In place of calculations or measurements, all entries below give a machine-learned model's estimate of what the named method would yield. Some random noise has been added.

Turning to the sodium interstitial complexed with a substitutional phosphorus impurity at the zirconium site (Na<sub>i</sub>–P<sub>Zr</sub>) in baddeleyite (ZrO<sub>2</sub>), the estimated HSE06 binding energy of the complex (energy released on pairing) for neutral defects amounts to about 1.7 eV.
For interstitial Hf next to interstitial Sc in MgO (Fm-3m), the binding energy (positive if they attract) (between neutral defects) at the estimated HSE06 level of theory is 4.0 eV.
For a F_N-Bi_N pair in boron nitride (F4̄3m, cubic), the binding energy of the complex (positive if bound) for neutral defects at the estimated HSE06 level of theory is -0.3 eV.
Estimated HSE06 predicts the binding energy (positive if they attract) (between neutral defects) for a pair made of a Ru interstitial and Mo on the Sc site (Ru_i–Mo_Sc) in cubic Sc2O3 to be 1.0 eV.
For a defect pair of an interstitial Pd atom and a Ba-on-B substitution in hexagonal boron nitride, the binding energy (neutral pair from neutral constituents, energy released on pairing) at the estimated HSE06 level of theory is 5.21 eV.
